Estimated by a model fitted to DFT

| Formula | Symmetry | Case | Functional | Remark | Result |
|---|---|---|---|---|---|
| corundum (Al2O3) | - | Fe_Al-Mn_Al pair | ML-predicted HSE06 | - | pair binding energy (Fe_Al(-2) + Mn_Al(-1) → Fe_Al–Mn_Al(-3)) -0.41 eV |
| HfSiO4 | I41/amd | Ag interstitial, q = -1, zircon-type | surrogate HSE06 | - | migration barrier 0.25 eV |
| rutile SnO2 | P42/mnm | In on Sn's site next to Na on Sn's site | ML-estimated HSE06 | shallow levels aren't counted | depth of the -1/-2 level below the CBM 1.57 eV |
| monoclinic ZrO2 | - | Hf replacing a Zr atom beside a Ca_Zr substitution | surrogate HSE06 | - | binding energy evaluated at the host's own trapped hole's level 0.02 eV |
| 4H-SiC | P63mc | Te replacing a C atom beside Cl at a C site | ML-HSE06 | - | binding energy for E_F pinned at the valence band's top -2.17 eV |
| wurtzite GaN | - | In_Ga-V_N complex | ML-predicted HSE06 | - | binding energy (positive if they attract) (between neutral defects) 0.75 eV |
| α-quartz SiO2 | P3221 | Be_Si substitutional defect in the first coordination shell of the Ca_Si substitutional defect | ML-estimated HSE06 | - | binding energy (positive if they attract) (Be_Si(-2) + Ca_Si(-2) → Be_Si–Ca_Si(-4)) -2.41 eV |
| InGaAs2 | - | interstitial Au with charge -1, ordered zinc-blende | ML-r2SCAN | - | migration barrier 0.56 eV |
| molybdenite (MoS2) | P63/mmc | one N atom in place of a host S atom adjacent to a single As atom replacing Mo | ML-HSE06 | - | binding energy (Fermi level at the conduction band's bottom) -0.36 eV |
| monoclinic HfO2 | - | Nb_Hf-Ta_Hf complex | ML-HSE06 | shallow levels aren't counted | distance of the +1/0 level below the conduction band 1.44 eV |
| zinc-blende GaAs | F-43m | Y on Ga's site next to interstitial Li | ML-predicted HSE06 | - | equilibrium binding energy at the conduction band's bottom 0.1 eV |
| β-Ga2O3 | - | C on the O site next to an extra, interstitial F atom | ML-predicted HSE06 | - | complex binding energy for total charge +1 1.66 eV |
| Cu2O | Pn-3m | complex of C occupying one O site and substitutional Te on the O site at nearest-neighbour separation | ML-estimated HSE06 | shallow levels aren't counted | +2/+1 level relative to the VBM 0.3 eV |
| alpha-quartz GeO2 | P3121 | aluminum replacing a germanium atom next to sulfur substituting for oxygen | surrogate HSE06 | shallow levels aren't counted | 0/-1 charge-state transition energy above the VBM 2.87 eV |
| Hf0.5Zr0.5O2 in hafnia's polar orthorhombic form, with Hf and Zr in alternate (001) planes | - | nearest-neighbor pair of a copper interstitial and lithium in place of one zirconium atom | ML-HSE06 | shallow levels aren't counted | energy of the +2/+1 transition above the valence band top 0.86 eV |
| InGaZnO4 | P2/m | Al migration by the interstitial mechanism, ordered crystalline, charge +1 | ML-predicted r2SCAN | - | migration barrier 1.25 eV |